ML estimates for real and hypothetical materials:

Calculations on Ni(001)/Al-ended Nb2AlC(0001) with ML-r²SCAN+rVV10 (remark: this method failed a lab check) yield a work of separation (WoS) of 4.70 J m⁻².
With ML-r²SCAN+rVV10, we obtain for Fe(110) on HfO2(110) (polar orthorhombic hafnia structure) (remark: this method failed a lab check) a work of separation (WoS) of 2.01 J m⁻².
Calculations on Zn(0001)/SnO(001) with ML-r²SCAN+rVV10 (remark: this method failed a lab check) yield a work of separation (WoS) of 0.51 J m⁻².
Calculations on In(101)/PdSi(011) with ML-r²SCAN+rVV10 (remark: this method failed a lab check) yield a work of separation (WoS) of 1.62 J m⁻².
Calculations on CuPd(110)/B-ended W2B(001) with ML-r²SCAN+rVV10 (remark: this method failed a lab check) yield a work of separation (WoS) of 3.84 J m⁻².
With ML-r²SCAN+rVV10, we obtain for TiAl(101)/YF3(111) (remark: this method failed a lab check) a work of separation (WoS) of 0.88 J m⁻².
With ML-r²SCAN+rVV10, we obtain for CuZn(110)/Mo2C(101) (remark: this method failed a lab check) a work of separation (WoS) of 3.09 J m⁻².
With ML-r²SCAN+rVV10, we obtain for Bi(0001)/Sr-ended SrHfO3(101) (remark: this method failed a lab check) a work of separation (WoS) of 0.38 J m⁻².
Calculations on CuAu(101)/TaSi2(0001) with ML-r²SCAN+rVV10 (remark: this method failed a lab check) yield a work of separation (WoS) of 3.04 J m⁻².
Calculations on Al3Sc(111)/corundum-structured Al2O3(01−12) with ML-r²SCAN+rVV10 (remark: this method failed a lab check) yield a work of separation (WoS) of 1.21 J m⁻².
With ML-r²SCAN+rVV10, we obtain for K(110)/Ta2C(01−12) (remark: this method failed a lab check) a work of separation (WoS) of 0.99 J m⁻².
Calculations on Ir(111)/RuSi(110) with ML-r²SCAN+rVV10 (remark: this method failed a lab check) yield a work of separation (WoS) of 4.57 J m⁻².
Calculations on Pd(001)/B-ended MgB2(0001) with ML-r²SCAN+rVV10 (remark: this method failed a lab check) yield a work of separation (WoS) of 4.83 J m⁻².
Calculations on Pd(111)/HfC(110) with ML-r²SCAN+rVV10 (remark: this method failed a lab check) yield a work of separation (WoS) of 4.63 J m⁻².
Calculations on Cd(0001)/LaScO3(001) with ML-r²SCAN+rVV10 (remark: this method failed a lab check) yield a work of separation (WoS) of 0.68 J m⁻².
With ML-r²SCAN+rVV10, we obtain for In(101) on ReB2(10−10) (rhenium diboride structure) (remark: this method failed a lab check) a work of separation (WoS) of 2.55 J m⁻².